Output of a DFT surrogate for materials that may not exist (not calculations).

Formula, Theory, Energy per unit interface area [J/m2]
VSb2 on AlAs(001), ML-DFT (r2SCAN), 0.94
HfPd3 contact on BP(001), ML-DFT (r2SCAN), 1.50
Sc3In on ZnTe(001), ML-DFT (r2SCAN), -0.71
CoGa on GaN(0001), ML-DFT (r2SCAN), 1.36
Sc2Pt contact on InGaAs2(110), ML-DFT (r2SCAN), -0.54
ZrSi2 on BAs(001), ML-DFT (r2SCAN), 0.53
YRh5 contact on InP(110), ML-DFT (r2SCAN), -1.38
ErSi on diamond(001), ML-DFT (r2SCAN), 3.78
TiPt3 on InP(001), ML-DFT (r2SCAN), 0.67
Ti contact on 4H-SiC(000-1), ML-DFT (r2SCAN), -1.45
YTe contact on InAlP2(001), ML-DFT (r2SCAN), -0.31
"LaGa2 contact on Si(111), with Al segregation", ML-DFT (r2SCAN), 0.45
Hf2Ga3 on Ga2AsP(001), ML-DFT (r2SCAN), 0.70
ZrRu contact on InGaP2(001), ML-DFT (r2SCAN), 0.20
Co contact on c-BN(001), ML-DFT (r2SCAN), 4.83
NbN contact on Cd2SeTe(110), ML-DFT (r2SCAN), 0.48